These calculated values have been blurred a little, so none is exact

monoclinic HfO2 [P21/c], La on Hf's site next to Mg on Hf's site; approximate HSE06 (remark: the host may rearrange around La_Hf–Mg_Hf(-1)); binding energy (positive if they attract) (La_Hf(-1) + Mg_Hf(0) → La_Hf–Mg_Hf(-1)) 1.09 eV
wurtzite GaN [P63mc], Be on Ga's site next to Mn on Ga's site; approximate HSE06; binding energy (positive if they attract) (Fermi level at mid-gap) -0.13 eV